Neural-network predictions for real and hypothetical materials (not calculations)

According to ML-r2SCAN+rVV10, cubic F3InMg in Pm-3m has a CBM effective mass of 0.43 m_e.

According to ML-r2SCAN+rVV10 with HSE06 band edges, a Pt interstitial in monoclinic N2PtS2 in C2/m (remark: further charges may be stable) has a (+/0) thermodynamic transition level above the valence band edge of 1.26 eV.

At the ML-r²SCAN level, a monoclinic OPr2S2(001) slab in P21/c (remark: 4f levels left out) shows an E_vac − E_VBM of 5.95 eV.

According to ML-r2SCAN+rVV10, R-3m KYS2(10-11) on P-4m2 InGaAs2(100) [zincblende (110)] (remark: this method failed a lab check) has a work of separation W_sep of 0.49 J m⁻².

According to ML-r²SCAN, a-B68Hf15Nb17 (remark: a learned potential made the glass; the modulus is about 15% above a fully relaxed glass's) has a Young's modulus (Y) of 262 GPa.

At the ML-r²SCAN level, rhombohedral Al3Cu4ScU4V4 in R-3 shows a predicted band gap Eg of 0.00 eV.

According to ML-r²SCAN, orthorhombic As2AuRh3 in Pmmn has an E_form of -0.34 eV/atom.

At the ML-GW (G0W0 from r2SCAN) level, rhombohedral Ba9BeCa6O18Ti in R-3 shows a predicted band gap Eg of 4.67 eV.

According to ML-r²SCAN, a monoclinic AlAs4CuSi2(230) slab in Pc has a surface energy σ of 0.78 J m⁻².

At the ML-r²SCAN level, orthorhombic Ag7BaGe12NaTi9 in Pmc21 shows a ħω_p of 1.75 eV.

According to ML-r2SCAN+rVV10, a-Ge11Se35S54 (remark: a learned potential made the glass) has an energy of formation from the elements of -0.01 eV/atom.

At the ML-HSE06 with spin–orbit coupling level, the junction between In0.875Al0.125As and GaAs0.9375P0.0625, coherently strained to (001)-oriented AlAs0.4375P0.5625 (remark: this method failed a lab check) shows a valence band offset ΔEv (positive if lower in GaAs0.9375P0.0625) of 0.30 eV.

At the ML-r2SCAN with HSE06's shift level, amorphous Sn32Te55Se13 (remark: a learned potential made the glass; this method failed a lab check) shows a predicted Tauc-plot optical bandgap of 0.37 eV.

At the ML-r²SCAN level, rhombohedral GeOSm in R-3m shows a CBM effective mass of 0.52 m_e.

According to ML-r2SCAN+rVV10 with HSE06 band edges, a film of Au2O3(100) on ZrS2(0001) has a valence band offset ΔEv (positive if lower in ZrS2) of -0.47 eV.

According to ML-r²SCAN, ZrNi2In5 in I-4 has an electron-phonon resistivity at 300 K of 29.8 uOhm cm.